Properties predicted by machine learning

Within ML-r2SCAN+U+rVV10, K2Cd2(Si2O4)(SO3)2·2H2O [C2/c] is found to have a shear modulus μ of 19.6 GPa.